Output of a DFT surrogate for possibly hypothetical materials (not first-principles results)

ML-DD-RSH-CAM run on B₂TeO₆ (space group R3̄), tellurium antisite on the oxygen site (remark: further charges may be stable) finished: acceptor ionization energy (0/−) = 5.84 eV
ML-r2SCAN run on Ta₃Sn₂W₃(100) slab (space group Pm3̄n) finished: WF = 4.17 eV
ML-r2SCAN run on Ir3Tc on amorphous ZrO2 with 2 O/nm² between them (remark: a learned potential made the glass) finished: unrelaxed W_sep = 2.38 J m-2
ML-r2SCAN with HSE06's shift run on amorphous Pb53Lu28W19 oxide (remark: a learned potential made the glass; this method failed a lab check) finished: predicted optical band gap (Tauc) = 3.23 eV
ML-r2SCAN+rVV10 with HSE06 band edges run on I4/mmm Bi2O2Te(101) on R-3 ZnPtF6(01-12) finished: valence band offset Ev(Bi₂O₂Te) − Ev(ZnPtF₆) = 3.57 eV
ML-r2SCAN+rVV10 run on Ca₂PdSn(001) slab (space group Pc) finished: WF = 2.63 eV
ML-r2SCAN+rVV10 run on Ga₃AsS₃ (space group Cm) finished: shear modulus of elasticity = 30.0 GPa
ML-r2SCAN run on amorphous Al–Si–B–O–N (24.7 at.% Al, 11.7 at.% Si, 5.4 at.% B, 37.2 at.% O and 20.9 at.% N) (remark: a learned potential made the glass) finished: static relative permittivity = 7.9
ML-r2SCAN+rVV10 run on amorphous Nb57Ba43 oxide (remark: a learned potential made the glass) finished: volumetric mass density = 4.88 g/cc
ML-r2SCAN with HSE06 band edges run on ScNi₂/AlN(0001) metal-semiconductor junction (remark: this method failed a lab check) finished: φBn = 3.08 eV
ML-r2SCAN+rVV10 run on Ga2Cu6Pt10O (space group P-6m2) finished: plasma frequency = 4.52 eV
ML-r2SCAN+rVV10 run on amorphous Ge23Ga22Te39Se16 (remark: a learned potential made the glass) finished: energy of formation from the elements = -0.20 eV per atom